Rough figures, taken from calculations and perturbed at random

Formula, Symmetry, System, Method, Remark, Result
4H-SiC, P63mc, Mg on Si's site next to Si on C's site, approximate HSE, -, "binding energy of the complex (Mg_{Si}[2-] + Si_{C}[0] -> (Mg_{Si}–Si_{C})[2-], energy cost of separating the pair) -0.52 eV"
rutile tin dioxide, P4_2/mnm, Sn vacancy next to H at an interstitial site, approximate HSE, v_Sn–H_i can rearrange into a lower defect, (2-/3-) triple acceptor level above the valence band 2.7 eV
bixbyite In2O3, Ia-3, Al on In's site next to interstitial H, approximate HSE, -, "binding energy of the complex (Al_{In}[0] + H_{i}[+] -> (Al_{In}–H_{i})[+], energy cost of separating the pair) 0.14 eV"
m-hafnium oxide, -, N at an interstitial site next to N at an interstitial site, approximate HSE, N_i can rearrange into a lower defect, "binding energy of the complex (N_{i}[-] + N_{i}[0] -> (N_{i}–N_{i})[-], energy cost of separating the pair) 2.65 eV"
alpha-Al2O3, R-3c, F on O's site next to Hf on Al's site, approximate HSE, -, "binding energy of the complex (F_{O}[-] + Hf_{Al}[0] -> (F_{O}–Hf_{Al})[-], energy cost of separating the pair) 2.57 eV"
monoclinic HZO, Pc, "H at an interstitial site next to interstitial O, ordered alloy phase", approximate HSE, -, "binding energy of the complex (H_{i}[-] + O_{i}[2-] -> (H_{i}–O_{i})[3-], energy cost of separating the pair) 0.41 eV"
monoclinic IGZO, P2/m, "In-site Sn next to an O vacancy, ordered alloy phase", approximate HSE, -, "binding energy of the complex (Fermi level at the valence band maximum, energy cost of separating the pair) -0.81 eV"
beta-silicon nitride, P6_3/m, Si-site C next to a Si vacancy, approximate HSE, the host may rearrange around C_Si–v_Si(-1); the host may rearrange around C_Si–v_Si(-2); C_Si–v_Si can rearrange into a lower defect, (-/2-) double acceptor level above the valence band 2.62 eV
β-gallium oxide, C2/m, Ga-site Sn next to Ga-site Ti, approximate HSE, -, "binding energy of the complex (neutral defects, energy cost of separating the pair) 0.18 eV"
wurtzite gallium nitride, -, Ga-site In next to F at an interstitial site, approximate HSE, In_Ga–F_i(+1) is lower with its parts further apart; In_Ga–F_i can rearrange into a lower defect; the host may rearrange around In_Ga–F_i(+1); F_i can rearrange into a lower defect, "binding energy of the complex (In_{Ga}[0] + F_{i}[+] -> (In_{Ga}–F_{i})[+], energy cost of separating the pair) 0.03 eV"
silicon-I, -, substitutional Sn next to a lattice vacancy, approximate HSE, the host may rearrange around v_Si(-2), "binding energy of the complex (Sn_{Si}[0] + V_{Si}[2-] -> (Sn_{Si}–V_{Si})[2-], energy cost of separating the pair) 1.71 eV"
zinc-blende InP, F-43m, Be on In's site next to Be on In's site, approximate HSE, the host may rearrange around Be_In–Be_In(0), "binding energy of the complex (Be_{In}[-] + Be_{In}[-] + 2 h⁺ -> (Be_{In}–Be_{In})[0], energy cost of separating the pair) 0.19 eV"
bixbyite scandium oxide, -, O vacancy next to H at an interstitial site, approximate HSE, the atom fills the vacancy, (+/0) donor level above the valence band 5.23 eV
2H-molybdenum disulfide, -, S-site O next to a Mo vacancy, approximate HSE, -, "binding energy of the complex (neutral defects, energy cost of separating the pair) 0.26 eV"
hexagonal lanthanum oxide, P-3m1, O vacancy, approximate HSE, -, (0/2-) transition level above the valence band 5.09 eV
alpha-tin monoxide, P4/nmm, Sn-site Y next to a Sn vacancy, approximate HSE, -, "binding energy of the complex (Y_{Sn}[+] + V_{Sn}[2-] -> (Y_{Sn}–V_{Sn})[-], energy cost of separating the pair) 0.41 eV"